Properties predicted by machine learning

[ML-r²SCAN] orthorhombic BaZn₂O₃ (Immm): ion-clamped dielectric constant (r²SCAN) = 4.41
[ML-HSE06] rhombohedral Tl₂LuCrO₆ (R3): high-frequency dielectric constant = 5.49
[ML-r²SCAN] rhombohedral InAsO₃ (R3m): ion-clamped dielectric constant (r²SCAN) = 3.49
[ML-HSE06] monoclinic Sr₃CoSn₆SeO₉ (P2₁): high-frequency dielectric constant = 5.21
[ML-r2SCAN+U+rVV10 and HSE06] trigonal CoO₂ (P-3m1): high-frequency dielectric constant = 8.3
[ML-r2SCAN+U and HSE06] Ca4Lu5Si4O22 (P-1): high-frequency dielectric constant = 3.25
[ML-r2SCANh] B4Ti3O12 (P31c): high-frequency dielectric constant = 4.08
[ML-HSE06] monoclinic ordered Mg₀.₅Zn₀.₅Te (Pm): high-frequency dielectric constant = 5.96
[ML-r²SCAN] monoclinic Ag₂In₂GeS₆ (Cc): high-frequency dielectric constant = 6.03
[ML-r2SCAN and HSE06] SrHfF6 (Cmme): high-frequency dielectric constant = 2.28
[ML-HSE06] Hf7In10Sb7MoO48 (P-31c): high-frequency dielectric constant = 4.15
[ML-r²SCAN] Ag2MgSnSe4 (I-4): ion-clamped dielectric constant (r²SCAN) = 7.42